{"compound": "interface between V (110) and LaOCl (001)", "method": "ML-r2SCAN+rVV10 with HSE06 band edges", "Schottky barrier height for electrons [eV]": 1.32}
{"compound": "Co(0001) on In2O3(11−20) (corundum structure)", "method": "ML-r2SCAN+rVV10 with HSE06 band edges", "Schottky barrier height for electrons [eV]": -0.52}
{"compound": "Ir(111) on Ca-ended CaSnO3(010) (orthorhombic perovskite structure)", "method": "ML-r2SCAN+rVV10 with HSE06 band edges", "Schottky barrier height for electrons [eV]": 1.00}
{"compound": "interface between Nb (110) and BaO-terminated BaTiO3 (001)", "method": "ML-r2SCAN+rVV10 with HSE06 band edges", "Schottky barrier height for electrons [eV]": -0.06}
{"compound": "interface between Au (111) and NaCl (110)", "method": "ML-r2SCAN+rVV10 with HSE06 band edges", "Schottky barrier height for electrons [eV]": 3.57}
{"compound": "interface between Fe (110) and baddeleyite-type HfO2 (−111)", "method": "ML-r2SCAN+rVV10 with HSE06 band edges", "Schottky barrier height for electrons [eV]": 1.89}
{"compound": "Ir(001) on SnO(001) (litharge structure)", "method": "ML-r2SCAN+rVV10 with HSE06 band edges", "Schottky barrier height for electrons [eV]": 0.08}
{"compound": "interface between Au (001) and BaF2 (111)", "method": "ML-r2SCAN+rVV10 with HSE06 band edges", "Schottky barrier height for electrons [eV]": 4.36}
{"compound": "TiN(001) on KMgF3(110) (cubic perovskite structure)", "method": "ML-r2SCAN+rVV10 with HSE06 band edges", "Schottky barrier height for electrons [eV]": 1.99}
{"compound": "interface between Pd (111) and zinc blende-type BN (110)", "method": "ML-r2SCAN+rVV10 with HSE06 band edges", "Schottky barrier height for electrons [eV]": 3.16}
{"compound": "interface between Cu (111) and KBr (110)", "method": "ML-r2SCAN+rVV10 with HSE06 band edges", "Schottky barrier height for electrons [eV]": 2.30}
{"compound": "Fe(110) on NaTaO3(120) (orthorhombic perovskite structure)", "method": "ML-r2SCAN+rVV10 with HSE06 band edges", "Schottky barrier height for electrons [eV]": 0.13}
{"compound": "interface between La (111) and α-cristobalite-type SiO2 (101)", "method": "ML-r2SCAN+rVV10 with HSE06 band edges", "Schottky barrier height for electrons [eV]": 2.34}
{"compound": "interface between CoAl (110) and ThO2 (111)", "method": "ML-r2SCAN+rVV10 with HSE06 band edges", "Schottky barrier height for electrons [eV]": 2.44}
{"compound": "interface between Cu (001) and Ti-terminated CaTiO3 (010)", "method": "ML-r2SCAN+rVV10 with HSE06 band edges", "Schottky barrier height for electrons [eV]": 0.37}
{"compound": "interface between Ti (0001) and YF3 (111)", "method": "ML-r2SCAN+rVV10 with HSE06 band edges", "Schottky barrier height for electrons [eV]": 3.09}